Estimated by a model fitted to DFT

polar orthorhombic HfO2 [Pca2_1], H(i)–Cu(i) complex by ML-predicted DFT-HSE06 => binding energy (positive if they attract) (Cu_i(-1) + H_i(-1) → Cu_i–H_i(-2)) 0.39 eV